Rough figures, taken from calculations and perturbed at random

Q: What does approximate HSE06 give for tungsten substituting for hafnium next to yttrium substituting for zirconium in HfZrO4 (space group Pc) (an ordered alloy)?
A: The depth of the -1/-2 level below the CBM is 0.04 eV.

Q: What does approximate HSE06 give for Ga on Zr's site next to Ti on Zr's site in monoclinic ZrO2 (space group P21/c) (remark: the host may rearrange around Ga_Zr–Ti_Zr(+1))?
A: The distance of the +1/0 level below the conduction band is 4.8 eV.

Task: estimate the approximate HSE06 result for interstitial N in monoclinic HfO2 (remark: N_i(-3) can rearrange into a lower defect; the host may rearrange around N_i(-3); N_i can rearrange into a lower defect).
Answer: -1/-3 transition level relative to the CBM (downward) 2.5 eV

Task: estimate the approximate HSE06 result for the nearest-neighbour configuration of the N_i defect and the Al-on-Ga substitution in α-GaN.
Answer: +3/+2 thermodynamic level below the CBM 3.08 eV

Q: What does approximate HSE06 give for a Ga_Zn substitution paired with a vacant Zn site in zincite (ZnO)?
A: The depth of the 0/-1 level below the CBM is 1.41 eV.

Q: What does approximate HSE06 give for a Ca atom occupying an Al site paired with a Zr_Al substitution in wurtzite AlN?
A: The energy of the +2/+1 transition below the conduction band bottom is 4.83 eV.

Q: What does approximate HSE06 give for the 1NN complex of Zr occupying one Y site with an extra H atom between lattice sites in bixbyite Y2O3?
A: The 0/-1 level below the conduction band minimum is 0.1 eV.